Estimates, from a fitted model

Columns: ML-estimated melting point [K]; ML-estimated Debye θ [K]; ML-estimated enthalpy of formation ΔH_f [eV/atom]; ML-estimated indentation hardness [GPa]; ML-estimated mean atomic volume [Å³/atom]
Zr5Te3, 2188 240 -0.87 3.24 24
Fe2Mg2Pr, 1038 264 -0.03 2.84 20
Cu12Sb4Se13, 866 168 -0.25 1.97 21
Zn3Rb2Sb4F20, 750 233 -2.56 2.08 15.6
Eu2AsS, 1939 238 -1.92 2.85 27
RhBa2, 912 118 -0.22 1.05 38
CBr3.8I0.2, 295 122 0.04 0.68 32
Al12V, 1051 441 -0.12 3.17 16.8
Zn3C, 1090 340 0.14 4.56 13.2
CoY, 1379 292 -0.17 2.63 20
CsCdI3, 709 106 -1.18 0.57 42
Ta2DyCs3Cl16, 725 137 -1.96 1.02 30
Ru2Pd5Nb3, 1829 366 -0.32 4.62 15.1
Ga3K3S20Sn7, 1044 219 -0.81 2.20 26
Ni5Sb3, 1317 298 -0.28 4.35 15.2
AlGd2, 1352 225 -0.37 2.31 27
Pb2CsF5, 908 171 -2.47 1.01 19.8
Al0.58Ga0.42As (F-43m, #216), 1555 361 -0.52 6.1 23
HfBr4, 685 118 -1.58 0.69 33
Rb2SBr6, 800 140 -0.95 0.87 32
Mo2Ca3N6, 1604 431 -0.92 6.6 15.0
Ga2TiO5 (Cmcm), 1758 574 -2.59 9.3 11.0
W4RhTaCe, 2169 236 -0.14 8.2 17.8
Br20Cs6Gd2GeSb4, 826 130 -1.50 0.84 38
GeClF (P4/nmm, #129), 420 198 -1.52 0.94 21
Co(VS3)2, 1172 330 -0.81 3.38 16.8
Na2Te5, 655 145 -0.43 0.74 33
NClO (Pmmn, #59), 227 176 0.02 0.66 19.7
Pb2Pt, 908 149 -0.24 2.16 24
Pb0.9Cd0.1F2, 988 210 -2.33 1.34 16.6
Ir4MnEr, 2138 268 -0.49 7.2 16.2
SbF5, 374 234 -2.26 1.45 15.1